Neural-network predictions

crystal; space group; case; method; remark; result
Ir₃CuCo₃Zn₂S₁₂; Imma; (112) surface; ML-r²SCAN; -; WF 5.4 eV
ZnMoZr; Imma; -; ML-r²SCAN; -; Drude plasma frequency 4.2 eV
MnHf₂Ba₃O₉; C2/m; -; ML-r²SCAN+U and HSE06; -; high-frequency dielectric constant 4.9
AlGe₂As; C2; (100) surface; ML-r²SCAN; -; surface formation energy 0.9 J/m²
β-Al0.5In0.5GaO3/β-Al0.5Ga1.5O3 on β-In0.25Ga1.75O3(−201); -; -; an ML model of a dielectric-dependent hybrid + SOC; this method failed a lab check; conduction band offset (β-Al₀.₅Ga₁.₅O₃ relative to β-Al₀.₅In₀.₅GaO₃) 0.1 eV
Zn2PN3; Cmc21; -; ML-r²SCAN+rVV10, quasi-harmonic to first order; -; mean linear thermal expansion coefficient at 300 K from r2SCAN 5 ppm/K
LaH₂ in contact with diamond(110); -; -; ML-r²SCAN; -; interfacial energy per unit area (γ_int) 3.5 J/m²
HgLi₂PbTe₃S; Cm; (112̄) surface; ML-r²SCAN+rVV10; -; surface formation energy 0.3 J/m²
Sr₃H₄C₁₆N₂₈; P4̄3m; (100) surface; ML-r²SCAN; -; surface formation energy 0.3 J/m²
Ni2Mo3O11; P-1; -; ML-r²SCAN+U; -; CBM effective mass 8 m_0
Al-terminated LiAlO₂(101) (γ-LiAlO2 type)–CuZn(110) interface; -; -; ML-r²SCAN+rVV10; this method failed a lab check; ideal work of separation 1.2 J/m²
crystalline IrZrTl₂ gate electrode on a-HfO₂; -; -; ML-r²SCAN; a learned potential made the glass; unrelaxed work of adhesion 1.5 J/m²
Zn₆Ni₁₁P₂RhAu₃; P3̄m1; -; ML-r²SCAN; -; Drude plasma frequency 3.8 eV
Bi₃Li₂TeS₅; R3; -; ML-r²SCAN+rVV10; without LO-TO splitting; highest phonon wavenumber at q = 0 (without LO–TO splitting) 308 cm^-1
non-crystalline Si₂₇.₃La₄.₇B₄.₄O₅₄N₉.₅; -; -; ML-r²SCAN+rVV10; a learned potential made the glass; density 3.0 g cm⁻³
rhombohedral lanthanum cobalt manganese oxide; -; (0001) surface, from the bulk band edges; ML-HSE06; -; ionization energy 4.7 eV